Estimates for ideal, clean interfaces

Compound & Method & Work of separation [J/m²] \\
\hline
Fd-3m Fe3O4(111) on P6/mmm FeSn(10-10) & ML-estimated r²SCAN+rVV10 & 1.69 \\
P-1 Ca2V2O7(100) on R-3 MgPdF6(01-12) & ML-estimated r²SCAN+rVV10 & 0.65 \\